Machine-learning estimates, not calculations

When P63/mmc Os(0001) on I4/mcm Mo5Si3(100) is calculated with ML-estimated r2SCAN+rVV10, the ideal work of separation is 5.02 J/m².
We ran ML-estimated r2SCAN+rVV10 on the I4/mmm Pa(101)/Fm-3m Co(111) interface and found that its ideal work of separation is 5.08 J/m².
When the P4/nmm CuMnAs(100)/Fd-3m Si(100) interface is calculated with ML-estimated r2SCAN+rVV10 (remark: this method failed a lab check: work of separation), the ideal work of separation is 2.13 J/m².
We ran ML-estimated r2SCAN+rVV10 on the P6/mmm CoSn(0001)/Pm-3m ScAl3(111) interface and found that its ideal work of separation is 3.19 J/m².
We ran ML-estimated r2SCAN+rVV10 on the R3m MoS2(0001)/Pnna BiNbO4(010) interface and found that its ideal work of separation is 0.26 J/m².
We ran ML-estimated r2SCAN+rVV10 on Fddd TiSi2(001) on Pm-3m MgAg(100) and found that its ideal work of separation is 1.98 J/m².
We ran ML-estimated r2SCAN+rVV10 on the R-3m RbDyS2(10-14)/Pm-3m BaZrO3(110) interface and found that its ideal work of separation is 0.93 J/m².
We ran ML-estimated r2SCAN+rVV10 on Im-3m Li(100) on P63/mmc ScAl3C3(10-12) (remark: this method failed a lab check: work of separation) and found that its ideal work of separation is 1.92 J/m².
We ran ML-estimated r2SCAN+rVV10 on the P63/mmc Nb2GaC(0001)/Fd-3m Pd13Te3(111) interface and found that its ideal work of separation is 4.47 J/m².
We ran ML-estimated r2SCAN+rVV10 on the Co(0001)/LaInO3(010) interface (remark: this method failed a lab check: a work of adhesion's change between two substrates) and found that its ideal work of separation is 2.1 J/m².
When the Pa-3 PdSb2(100)/I4/mmm Na2HgO2(001) interface is calculated with ML-estimated r2SCAN+rVV10 (remark: this method failed a lab check: work of separation), the ideal work of separation is 0.4 J/m².
We ran ML-estimated r2SCAN+rVV10 on Fm-3m Au(111) on Fm-3m HfO2(110) (remark: this method failed a lab check: work of separation) and found that its ideal work of separation is 0.95 J/m².